Within an ML model of a dielectric-dependent hybrid + SOC, SrZrO3/SrSnO3 on SrZrO3(001) (remark: this method failed a lab check) is found to have a CBO (second layer relative to the first layer) of -2.00 eV.

Ca6F5Ge (Cmmm) was studied in ML-DFT-r2SCAN, where its Drude plasma energy ħΩ_p equals 2.71 eV.

Within ML-DFT-r2SCAN, TaSr₂TlO₆ (P2₁/c) is found to have a bulk modulus B of 142 GPa.

Ga₂FeNb₃C₂ (P3m1) was studied in ML-DFT-r2SCAN, where its G equals 105 GPa.

Te₀.₃₉Si₀.₃₈Se₀.₁₈In₀.₀₅ glass was studied in ML-r²SCAN+rVV10 (remark: a learned potential made the glass), where its elastic modulus equals 21.9 GPa.

Within ML-r²SCAN+rVV10, the Pt (111)/LiTaO₃ (10−10) interface (remark: this method failed a lab check) is found to have a W_sep of 1.14 J/m².

N migration by the vacancy mechanism in Ca3N2 (Ia-3) (charge: -3, path: the easiest) was studied in ML-HSE06 on a learned potential's paths, where its E_mig equals 1.75 eV.

Within ML-DFT-r2SCAN, In₄YBa₃(30-31) surface (P6/mmm) is found to have a γ_surf of 0.57 J/m².

the NiAl (110)/1L SnSe₂ contact was studied in ML-r²SCAN+rVV10 with HSE06 band edges (remark: this method failed a lab check), where its electron injection barrier equals 0.36 eV.

Within ML-r²SCAN+rVV10, Mg₅N₂Po₂(101) surface (Pbam) is found to have a γ_surf of 0.75 J/m².

Na4Mg4IrRuPb3 (P3m1) was studied in ML-DFT-r2SCAN, where its G equals 17.6 GPa.

AlGeF5 (Immm) was studied in ML-DFT-r2SCAN, where its effective mass of holes equals 1.77 m0.

MnTiF6 (Immm) was studied in ML-DFT-HSE06, where its estimated Eg equals 3.45 eV.

Within an ML model of a learned potential, Te₀.₅₃As₀.₄₁Se₀.₀₆ glass is found to have a mass per unit volume of 5.32 g/cc.

Within ML-DFT-r2SCAN, an amorphous SiO₂–HfO₂ dielectric stack incorporating a layer of Be–Sn–O with cation fractions of 75% Be and 25% Sn (remark: a learned potential made the glass; this method failed a lab check; the HfO2 is largely crystalline) is found to have a threshold voltage shift of 0.064 V.

PbCrO(AlO3) (Pnma) was studied in ML-DFT-HSE06, where its ε_inf equals 4.81.

NaKSe₂O₇ (P2₁/m) was studied in ML-DFT-r2SCAN, where its ε(0) equals 6.10.

Within ML-DFT-r2SCAN, ScTi2VP3 (Cmc21) is found to have an E_f of -1.28 eV per atom.

CsScTeSe (P21/m) was studied in ML-r²SCAN+rVV10, where its E_f equals -1.66 eV per atom.

Al₂Ta₆Ge₉As(101) surface (C2) was studied in ML-DFT-r2SCAN, where its ΔE_F* (r2SCAN) equals -1.64 eV.

Within ML-DFT-r2SCAN, Ti₄Ni₅O₁₃ (Cmc2₁) is found to have an ε_inf of 5.86.

ZnAlPS (Pna21) was studied in ML-DFT-r2SCAN, where its effective mass of holes equals 0.71 m0.

a bilayer of CrPtS₃ was studied in ML-r²SCAN+rVV10 (remark: this method failed a lab check), where its work of separation W_sep equals 0.391 J/m².

Within ML-r²SCAN+U, the (H_O + O_H) defect complex in Fe₂H₃P₃O₉ (P6₃/m) (charge: 0) is found to have a formation energy of a close antisite pair of 1.86 eV.

Gd₂GeO₅(010) surface (P2₁/c) (from the bulk band edges) was studied in ML-DFT-HSE06, where its ionization energy equals 7.54 eV.

Within ML-HSE06 + SOC, In0.3125Al0.6875As0.8125P0.1875/ZnS0.4375Te0.5625 on GaAs(001) (remark: this method failed a lab check) is found to have a CBO (second layer relative to the first layer) of 0.19 eV.

N-doped Ni at 900 K was studied in ML-DFT-r2SCAN, where its grain boundary segregation free energy equals -0.79 eV.

I-doped Ag at 600 K was studied in ML-DFT-r2SCAN, where its grain boundary segregation free energy equals -0.63 eV.

Within ML-r²SCAN and r²SCAN+rVV10, Bi₃Lu₄Na₈Te₁₂AsSe₄ (Cc) is found to have an ε_inf of 9.5.

the MoN (10-10) [P6₃mc]/CsN₃ (110) [I4/mcm] interface was studied in ML-r²SCAN+rVV10 with HSE06 band edges (remark: this method failed a lab check), where its electron injection barrier equals 2.92 eV.

Within ML-r²SCAN+rVV10 with HSE06 band edges, Cd(0001) on ThO2(110) (fluorite structure) is found to have an electron injection barrier of 2.90 eV.

Bi₈ZrLiSb (P3m1) was studied in ML-r²SCAN+rVV10, where its bulk modulus B equals 34.3 GPa.